Surrogate-model predictions

{"formula": "zinc aluminate (110) on a barium zirconate (110) substrate", "xc": "ML-estimated r2SCAN+rVV10", "work of separation [J/m²]": 2.87}
{"formula": "Pd20Te7(01-12) on a praseodymium oxybromide (001) substrate", "xc": "ML-estimated r2SCAN+rVV10", "remark": "this method failed a lab check: work of separation", "work of separation [J/m²]": 0.38}
{"formula": "BaMg2Sb2(0001) on a bismuth selenide (0001) substrate", "xc": "ML-estimated r2SCAN+rVV10", "work of separation [J/m²]": 0.4}
{"formula": "P63/mmc Ti(10-10) on Cmcm LaRh(010)", "xc": "ML-estimated r2SCAN+rVV10", "work of separation [J/m²]": 2.65}
{"formula": "zirconium silicon sulfide (001) on a calcium magnesium nitride (0001) substrate", "xc": "ML-estimated r2SCAN+rVV10", "remark": "this method failed a lab check: work of separation", "work of separation [J/m²]": 0.71}
{"formula": "PtSn(10-11) on a tungsten carbide (10-10) substrate", "xc": "ML-estimated r2SCAN+rVV10", "work of separation [J/m²]": 2.8}
{"formula": "P63/mmc Sr(10-10) on I-42d CuAlTe2(110)", "xc": "ML-estimated r2SCAN+rVV10", "remark": "this method failed a lab check: work of separation", "work of separation [J/m²]": 1.37}
{"formula": "HoMg(110) on a gallium antimonide (110) substrate", "xc": "ML-estimated r2SCAN+rVV10", "remark": "this method failed a lab check: work of separation", "work of separation [J/m²]": 1.87}